Estimated by a model fitted to DFT

- polar orthorhombic HfO2, Be interstitial and a single C atom replacing O side by side: ML-estimated HSE06 (remark: shallow levels aren't counted) (+8/+6) level measured from the valence band maximum 1.96 eV
- bixbyite In2O3 (Ia-3), complex of an extra, interstitial Fe atom and a N interstitial: estimated HSE06 binding energy of the pair in charge state +3 -0.05 eV
- Si2N2O (Cmc21), P on Si's site next to interstitial C: ML-estimated HSE06 binding energy evaluated at mid-gap 0.81 eV
- wurtzite GaN, nearest-neighbour configuration of H at an interstitial site and interstitial Li: estimated HSE06 (remark: shallow levels aren't counted) ε(+2/0) measured down from the conduction band edge 0.99 eV
- silicon, nearest-neighbour pair of the C_i defect and the O_Si substitutional defect: ML-estimated HSE06 binding energy of the pair in charge state 0 3.1 eV
- w-AlN, Sc_Al substitutional defect immediately neighbouring the Cl_N substitutional defect: estimated HSE06 fixed-charge binding energy (q = +2) 0.23 eV
- GaP (F-43m), vanadium migration by the interstitial mechanism, zinc-blende, charge +1: estimated r2SCAN migration barrier 1.07 eV
- ZB GaAs, tantalum at a gallium site beside substitutional iron on the gallium sublattice: surrogate HSE06 fixed-charge binding energy for Fe_Ga(-1) + Ta_Ga(+2) → Fe_Ga–Ta_Ga(+1) 0.66 eV
- diamond (C), nearest-neighbor pair of a C vacancy and substitutional Ti on the C sublattice: ML-estimated HSE06 (remark: shallow levels aren't counted) 0/-1 transition level relative to the CBM (downward) 3.21 eV
- h-BN (P63/mmc), Ga substituting for N next to a single C atom replacing B: surrogate HSE06 (remark: shallow levels aren't counted) +1/0 level, VBM-referenced 2.41 eV
- SnO (P4/nmm), S migration by the interstitial mechanism, tetragonal, charge +2: estimated r2SCAN rate-limiting migration barrier 0.86 eV
- 4H-SiC, complex of Co substituting for C and H replacing a C atom: ML-estimated HSE06 energy lowering upon pairing, Co_C(+1) + H_C(0) → Co_C–H_C(+1) 2.32 eV